Machine-learning estimates for known or invented materials (not first-principles results):

formula  symmetry  functional  optical absorption edge at 1 μm⁻¹ (direct transitions only) [eV]
BiCr10O15  Cmce  ML-r2SCAN+U shifted to the HSE06 gap  1.26